Properties predicted by machine learning (not simulated directly).

amorphous Co<sub>0.48</sub>B<sub>0.26</sub>Fe<sub>0.17</sub>W<sub>0.09</sub> by ML-DFT-r2SCAN (remark: a learned potential made the glass) => energy of formation ΔE<sub>f</sub> 0.03 eV atom⁻¹
amorphous Si53Co28Al10Na9 oxide by ML-r²SCAN+rVV10 (remark: a learned potential made the glass) => energy of formation ΔE<sub>f</sub> -2.70 eV atom⁻¹
amorphous Ba<sub>0.51</sub>Hf<sub>0.27</sub>Ta<sub>0.22</sub>O<sub>x</sub> by ML-r²SCAN+rVV10 (remark: a learned potential made the glass) => energy of formation ΔE<sub>f</sub> -3.38 eV atom⁻¹
amorphous Al44Hf41Ti15 oxide by ML-r²SCAN+rVV10 (remark: a learned potential made the glass) => energy of formation ΔE<sub>f</sub> -3.46 eV atom⁻¹
amorphous Lu<sub>0.59</sub>P<sub>0.26</sub>Ta<sub>0.15</sub>O<sub>x</sub> by ML-r²SCAN+rVV10 (remark: a learned potential made the glass) => energy of formation ΔE<sub>f</sub> -3.34 eV atom⁻¹
amorphous As36Ga40Se24 by ML-r²SCAN+rVV10 (remark: a learned potential made the glass) => energy of formation ΔE<sub>f</sub> -0.30 eV atom⁻¹
amorphous Mg<sub>0.86</sub>H<sub>0.14</sub> (density 2.249 g/cm³) by ML-r²SCAN+rVV10 (remark: a learned potential made the glass) => energy of formation ΔE<sub>f</sub> 0.09 eV atom⁻¹
amorphous C<sub>0.87</sub>Ta<sub>0.07</sub>B<sub>0.06</sub> (density 3.424 g/cm³) by ML-r²SCAN+rVV10 (remark: a learned potential made the glass) => energy of formation ΔE<sub>f</sub> 0.56 eV atom⁻¹